Rough figures, taken from calculations and perturbed at random

[approximate DFT-r2SCAN] wurtzite zinc oxide (space group P6_3mc), interstitial beryllium diffusion, charge state +2: energy barrier for migration within the (0 0 1) plane = 0.31 eV
[approximate DFT-HSE06] 4H-silicon carbide (space group P6_3mc), silicon on the carbon site next to substitutional gallium on the silicon site (remark: Ga_Si–Si_C can rearrange into a lower defect): binding energy of the complex (> 0 is attractive) for Ga(Si)^- + Si(C)^+ ⇌ (Ga(Si)-Si(C))^0 = 0.5 eV
[approximate DFT-r2SCAN] corundum aluminum oxide (space group R-3c), interstitial tantalum diffusion, charge state +2, unpaired electrons: 1: migration barrier height along [0 0 1] = 2.61 eV
[approximate DFT-r2SCAN] tetragonal tin monoxide (space group P4/nmm), interstitial chromium diffusion, charge state 0, unpaired electrons: 2 (remark: At the lowest form or the saddle a carrier is only weakly bound, and spreads over much of the supercell; If the spin changes on the way, to 4 unpaired electrons, the barrier in r2SCAN in the smaller cell could be as low as 1.52 eV): energy barrier for migration within the (0 0 1) plane = 2.36 eV
[approximate DFT-HSE06] zinc blende Si0.5Ge0.5, silicon vacancy next to substitutional carbon on the silicon site, an ordered alloy (remark: C_Si–v_Si(0) can rearrange into a lower defect; C_Si–v_Si can rearrange into a lower defect): (0/−) acceptor level above the valence band = 0.19 eV
[approximate DFT-HSE06] zinc blende gallium arsenide, substitutional tin on the gallium site next to substitutional silicon on the gallium site (remark: at or just beyond a band edge in HSE06): (2+/+) double donor level above the valence band = 1.43 eV
[approximate DFT-HSE06] monoclinic zirconium dioxide (space group P2_1/c), substitutional titanium on the zirconium site next to substitutional carbon on the oxygen site: (4+/2+) transition level above the valence band = 2.82 eV
[approximate DFT-HSE06] ordered Hf0.5Zr0.5O2 (space group Pc), substitutional tungsten on the hafnium site next to substitutional aluminum on the hafnium site, an ordered alloy: binding energy of the complex (> 0 is attractive) for Al(Hf)^- + W(Hf)^+ ⇌ (Al(Hf)-W(Hf))^0 = 0.34 eV
[approximate DFT-r2SCAN] TiO2 (space group I41/amd), Br migration by the interstitial mechanism, anatase, charge +1: 3D migration barrier = 0.59 eV
[approximate DFT-HSE06] monoclinic gallium(III) oxide, substitutional iron on the gallium site next to substitutional aluminum on the gallium site: binding energy of the complex (> 0 is attractive) for Al(Ga)^0 + Fe(Ga)^- ⇌ (Al(Ga)-Fe(Ga))^- = 0.08 eV
[approximate DFT-r2SCAN] rhombohedral yttrium oxyfluoride (space group R-3m), diffusion of the Ga(Y)-V(Y) complex, charge state -3: energy barrier for migration within the (0 0 1) plane = 3.17 eV
[approximate DFT-HSE06] m-hafnia, interstitial hydrogen next to a hafnium vacancy (remark: v_Hf(-4) may not be converged): binding energy of the complex (> 0 is attractive) for V(Hf)^4- + H(i)^+ ⇌ (V(Hf)-H(i))^3- = 2.7 eV